According to ML-DFT (r2SCAN), NiMnSe₃ in R3̄, rhombohedral has an estimated energy band gap of 0.00 eV.
According to ML-r2SCAN+U+rVV10, the (10-11) surface of Be18Al3CrO24 in P-31m has an ionization potential of 5.80 eV.